Estimated by a model fitted to DFT

Formula  Symmetry  System  Method  Remark  Result
zinc-blende GaAs  F-43m  Ge on Ga's site next to a vacancy of Ga  surrogate HSE06  shallow levels aren't counted  (1-/2-) charge transition level above the VBM 0.45 eV
monoclinic HfO2  P21/c  Ba on Hf's site next to a vacancy of Hf  ML-HSE06  -  association energy for Ba_Hf[0] + V_Hf[0] -> (Ba_Hf–V_Hf)[0] (energy cost of separating the pair) 2.66 eV